# ML estimates

Compound, Space group, Theory, Intraband plasma frequency [eV]
TaIn5, Cmmm, ML-r²SCAN, 4.55
ScAuZn4, "I-4m2, tetragonal", ML-r²SCAN, 4.98
Mn3CoN3, P63/mmc, ML-r²SCAN, 2.05
ScZnPGe, Pmmm, ML-r²SCAN, 6.04
SrLaGa3RhAu2, "R3m, rhombohedral", ML-r²SCAN, 4.29
Mg2Al2Ga3, Ama2, ML-r²SCAN, 7.30
ordered ScMg0.75Zn0.25, "P4/mmm, tetragonal", ML-r²SCAN, 3.24
Hf3MgScFe5, R-3m, ML-r²SCAN, 2.80
FZr2B2, Fddd, ML-r²SCAN, 3.16
Zr3IrPdAuAl3, "P-6, hexagonal", ML-r²SCAN, 3.01
BaSrPtGaO2, "P4/nmm, tetragonal", ML-r²SCAN, 3.32
GaSbTe2, "R-3m, rhombohedral", ML-r2SCAN+rVV10, 1.70